Wherever a method is named below, the value is a machine-learned estimate of what it would give, not a calculation or measurement. Some random noise has been added.

Q: What is the ML-estimated r2SCAN+rVV10 work of separation after relaxation for the interface between Rh(111) and rhombohedral perovskite-type LaAlO3(10-14) containing 2.5 C atoms per square nanometre (remark: this method failed a lab check: a work of adhesion's change between two substrates)? A: about 1.2 J/m².
The table lists the ML-estimated r2SCAN relaxed work of separation (impurity left on the energetically preferred surface) for Ag(001) on CuAl2-type Ta2B(101) with 1.1e15 Zr atoms per square centimetre where the two meet (remark: not checked against measurements) as 2.3 J/m2.
Modelling In(101) deposited over an amount of S equivalent to 2/3 ML on LaGaO3(120) (orthorhombic perovskite structure) (remark: this method failed a lab check: a work of adhesion's change between two substrates) with ML-estimated r2SCAN+rVV10, one finds that the work of separation after relaxation is about 1.1 J/m².
ML-estimated r2SCAN+rVV10 puts the relaxed separation energy per unit area for the TiN(001)/rock salt-type TaN(001) stack with 9.1 Cl atoms per square nanometre between the layers (remark: this method has passed no lab check, and failed one on pairs that react) at about 1.7 J/m².
The entry for the Pd(001)/Y2O3(110) (bixbyite structure) boundary decorated with 1.0e15 atoms/cm² of C (remark: not checked against measurements) records the ML-estimated r2SCAN work of separation as 1.34 J/m2.
In the ML-estimated r2SCAN+rVV10 description of Sn(100) on V-ended 211 MAX-type V2AlC(0001) with N at an areal density of 12.2 nm^-2 between them (remark: this method has passed no lab check, and failed one on pairs that react), the work of separation (relaxed separated slabs minus the joined interface, per unit area, with the impurity on its preferred side) is 1.6 J/m2.
